Estimates for ideal, clean interfaces

crystal & functional & remark & work of separation [J/m²] \\
\hline
InAs(100) covered by ScPt$_{3}$(100) & estimated r²SCAN+rVV10 & this method failed a lab check: work of separation & 3 \\
Nb(110)–V-terminated A15-structured V$_{3}$Si(111) interface & estimated r²SCAN+rVV10 & this method has passed no lab check, and failed one on pairs that react & 4.3 \\
WC(10$\bar{1}$1) covered by Sn(110) & estimated r²SCAN+rVV10 & - & 2.7 \\
Cmcm TaB(010) on F-43m GaSb(110) & estimated r²SCAN+rVV10 & this method failed a lab check: work of separation & 3.2 \\
Co(0001) on SnO2(101) (rutile structure) & estimated r²SCAN+rVV10 & this method failed a lab check: a work of adhesion's change between two substrates & 2.3 \\
Pbam Ru5Si3(010) on P6/mmm YGa2(10-11) & estimated r²SCAN+rVV10 & - & 3.4 \\
YRh$_{2}$(110) covered by Nb$_{2}$GaC(0001) & estimated r²SCAN+rVV10 & - & 4.8 \\
CaMg$_{2}$As$_{2}$(0001) covered by PrPt$_{2}$(111) & estimated r²SCAN+rVV10 & this method failed a lab check: work of separation & 1.8 \\
LiF(100) covered by Nd$_{2}$O$_{2}$Se(01$\bar{1}$1) & estimated r²SCAN+rVV10 & - & 0.6 \\
Na(110) covered by YPd$_{3}$(111) & estimated r²SCAN+rVV10 & - & 1.4 \\
MnAl(201) covered by TbMg(100) & estimated r²SCAN+rVV10 & - & 2.8 \\
BiOF(001) covered by GeSe(001) & estimated r²SCAN+rVV10 & - & 0.2 \\